Machine-learning estimates, not calculations

With ML-HSE, we obtain for Cd on Hf's site next to Ti on Hf's site in HfO2 (Pca21) an E_b (Cd_{Hf}^0 + Ti_{Hf}^0 -> (Cd_{Hf}-Ti_{Hf})^0, positive means attraction) of 0.39 eV.
With surrogate HSE, we obtain for the (Li_{In}–K_{i}) defect complex in c-In2O3 an E_b (Li_{In}^2- + K_{i}^+ -> (Li_{In}-K_{i})^-, positive means attraction) of 1.49 eV.
Calculations on the (Hf_{Ga}–F_{i}) defect complex in ZnGaInO4 (P2/m) (ordered alloy structure) with surrogate HSE yield an E_b (Hf_{Ga}^+ + F_{i}^+ -> (Hf_{Ga}-F_{i})^2+, positive means attraction) of 0.11 eV.
With ML-HSE, we obtain for the (Sr_{B}–F_{i}) defect complex in h-BN an E_b (Sr_{B}^0 + F_{i}^+ -> (Sr_{B}-F_{i})^+, positive means attraction) of 2.7 eV.